Estimates from a network trained on simulations for possibly hypothetical materials:

According to ML-r2SCAN+rVV10, (CH₄)₂Sc(H₂P₂O₇)₂·2H₂O (space group No. 2) has a hole effective mass of 19.4 m_0.

At the ML-r2SCAN+rVV10 with HSE06 band edges level, zircon-type CaCrO₄(100)/trigonal SrZn₂P₂(101̄1) shows a valence band offset of CaCrO₄ with respect to SrZn₂P₂ of -3.54 eV.

At the ML-r2SCAN level, Ta₂V₃Ru (space group No. 194) shows an average linear thermal expansion coefficient at 300 K of 5.7 ppm/K.

According to ML-r2SCAN+rVV10 with HSE06 band edges, cubic Mo₃Ga(111)/tetragonal Ba₃SiO₅(112) (remark: this method failed a lab check) has an electron Schottky barrier of 2.20 eV.

According to ML-r2SCAN+U and HSE06, Sr₂MnWS₆ (space group No. 14) has a static relative permittivity of 32.8.

At the ML-r2SCAN level, Mg₅CBi₂ (space group No. 123) shows a bulk modulus K of 55 GPa.

At the ML-HSE06 level, the (111) facet of ordered Cd₀.₅Zn₀.₅MnTe₂ (space group No. 111) (from the bulk band edges) shows a valence band maximum below the vacuum level of 5.99 eV.

According to ML-r2SCAN+rVV10 with HSE06 band edges, Cu(001) on Ga2O3(11−20) (corundum structure) has an electron Schottky barrier of 0.77 eV.

According to ML-r2SCAN, CdZr2F11 (space group C2/c) has a hole effective mass of 10.4 m_0.

At the ML-r2SCAN+rVV10 level, Ta(100)/Bi₂Se₃ monolayer shows a work of adhesion W_adh for rigid separation of 5.65 J/m^2.

At the ML-r2SCAN+rVV10 with HSE06 band edges level, Pm-3m LuMg(100) on Pnma Ca3SiO(001) (remark: this method failed a lab check) shows an electron Schottky barrier of 0.50 eV.

According to ML-HSE06 on a learned potential's paths, tin interstitial migration in ordered SnZr₀.₂₅Ti₀.₇₅O₃ (space group No. 107) (ion charge: 2, path: the easiest) has a migration barrier of 0.48 eV.

At the ML model of a dielectric-dependent hybrid + SOC level, the interface of SrZrO₃ with PbHf₀.₅Ge₀.₅O₃ grown on KNbO₃(001) (remark: this method failed a lab check) shows a valence band offset of SrZrO₃ with respect to PbHf₀.₅Ge₀.₅O₃ of -1.20 eV.

According to ML-r2SCAN+rVV10, melt-quenched amorphous TaAlH (atomic ratio Ta:Al:H = 59:9:32, density 1.749 g/cm³) (remark: a learned potential made the glass) has an E-modulus of 139 GPa.

At the ML model of the study of a defect (r2SCAN, against HSE06's band edges) level, interstitial As in ScTaO4 (space group P2/c) (remark: further charges may be stable) shows an E_f(defect) at E_F = (E_V + E_C)/2 for the most favorable chemical potentials of 3.70 eV.

According to ML-r2SCAN, the O–Pd antisite pair in SrPd₃O₂ (space group No. 191) (charge: 0) has a site-exchange energy for two neighboring atoms of 3.42 eV.